Machine-learning estimates, not calculations

Within ML-estimated HSE06, a complex of Br on the O site and N on the O site in rutile SnO2 (remark: shallow levels aren't counted) is found to have a ε(+6/+3) measured down from the conduction band edge of 2.53 eV.
Within estimated HSE06, Cl on C's site next to Sn on C's site in diamond (C) (remark: shallow levels aren't counted) is found to have a ε(+3/+2) measured down from the conduction band edge of 4.56 eV.
Within ML-predicted HSE06, Cl replacing a Ge atom next to substitutional In on the Ge sublattice in germanium (remark: shallow levels aren't counted) is found to have a distance of the +1/0 level below the conduction band of 0.26 eV.
Substitutional beryllium on the lanthanum sublattice paired with zirconium in place of one lanthanum atom in hexagonal La2O3 was studied in ML-predicted HSE06 (remark: shallow levels aren't counted), where its charge transition level (-2/-3) below the conduction band minimum equals 0.23 eV.
Within ML-HSE06, a W_In substitution paired with interstitial Cr in zinc-blende InP (remark: shallow levels aren't counted) is found to have a depth of the +3/+2 level below the CBM of 1.03 eV.
The B_Si-O_i pair in α-quartz SiO2 was studied in estimated HSE06 (remark: shallow levels aren't counted), where its 0/-1 transition level relative to the CBM (downward) equals 4.53 eV.
Interstitial H beside a Fe_Zn substitution in wurtzite ZnO was studied in ML-estimated HSE06 (remark: shallow levels aren't counted), where its charge transition level (+2/+1) below the conduction band minimum equals 1.5 eV.
As on Ge's site next to interstitial Co in rutile GeO2 was studied in ML-HSE06 (remark: shallow levels aren't counted), where its E_C − ε(+1/0) equals 0.83 eV.
Within ML-HSE06, a complex of a C_O substitution and Mn on the Sc site in cubic Sc2O3 (Ia-3) (remark: shallow levels aren't counted) is found to have a +5/+4 transition level relative to the CBM (downward) of 3.79 eV.
A copper interstitial paired with a potassium atom at an interstitial site in m-HfO2 was studied in estimated HSE06 (remark: shallow levels aren't counted), where its 0/-2 level below the conduction band minimum equals 0.01 eV.
An extra Cr atom between lattice sites and Y occupying one Zr site side by side in HfZrO4 (Pc) (an ordered alloy) was studied in estimated HSE06 (remark: shallow levels aren't counted), where its charge transition level (+2/+1) below the conduction band minimum equals 3.3 eV.
Within ML-estimated HSE06, Al on a lattice site adjacent to the vanadium interstitial in Si (remark: shallow levels aren't counted) is found to have a charge-state transition level (2+/1+) under the CBM of 1.12 eV.